Values estimated by a neural network for possibly hypothetical materials:

According to ML-r2SCAN, W₃Al/a-HfSiO₄ (remark: a learned potential made the glass) has a work of adhesion Wad for rigid separation of 1.45 J/m2.

At the ML-r2SCAN level, IrSi₃/a-ZrO₂, interfacial oxygen 7 nm⁻² (remark: a learned potential made the glass) shows a work of adhesion Wad for rigid separation of 3.08 J/m2.

According to ML-r2SCAN, Pb3In on amorphous Al2O3 (remark: a learned potential made the glass) has a work of adhesion Wad for rigid separation of 0.27 J/m2.

At the ML-r2SCAN level, largely disordered Ca₃Sc/a-Al₂O₃, interfacial oxygen 2 nm⁻² (remark: a learned potential made the glass) shows a work of adhesion Wad for rigid separation of 3.45 J/m2.

According to ML-r2SCAN, In₃Pt/a-ZrO₂ (remark: a learned potential made the glass) has a work of adhesion Wad for rigid separation of 0.53 J/m2.

According to ML-r2SCAN, Pd₃Ni/a-HfO₂ (remark: a learned potential made the glass) has a work of adhesion Wad for rigid separation of 1.49 J/m2.

At the ML-r2SCAN level, crystalline La₃Cd/a-Al₂O₃, interfacial oxygen 4.5 nm⁻² (remark: a learned potential made the glass) shows a work of adhesion Wad for rigid separation of 3.14 J/m2.

At the ML-r2SCAN level, Rh₃Ni/a-HfO₂ (remark: a learned potential made the glass) shows a work of adhesion Wad for rigid separation of 1.79 J/m2.

According to ML-r2SCAN, W₃Nb/a-ZrO₂ (remark: a learned potential made the glass) has a work of adhesion Wad for rigid separation of 3.28 J/m2.

According to ML-r2SCAN, NbSb/a-Al₂O₃ (remark: a learned potential made the glass) has a work of adhesion Wad for rigid separation of 0.32 J/m2.

At the ML-r2SCAN level, Sn3Ru on amorphous Al2O3 (remark: a learned potential made the glass) shows a work of adhesion Wad for rigid separation of 0.33 J/m2.

At the ML-r2SCAN level, crystalline CaC on amorphous HfO2 with 7 O/nm² between them (remark: a learned potential made the glass) shows a work of adhesion Wad for rigid separation of 2.99 J/m2.

At the ML-r2SCAN level, Pt₃Hf/a-HfO₂ (remark: a learned potential made the glass) shows a work of adhesion Wad for rigid separation of 2.22 J/m2.

At the ML-r2SCAN level, crystalline HfTaN₂/a-ZrO₂ (remark: a learned potential made the glass) shows a work of adhesion Wad for rigid separation of 1.41 J/m2.

According to ML-r2SCAN, crystalline Hf3AlC4 on amorphous HfSiO4 with 4.5 O/nm² between them (remark: a learned potential made the glass) has a work of adhesion Wad for rigid separation of 2.25 J/m2.

At the ML-r2SCAN level, MoTa/a-Al₂O₃ (remark: a learned potential made the glass) shows a work of adhesion Wad for rigid separation of 2.65 J/m2.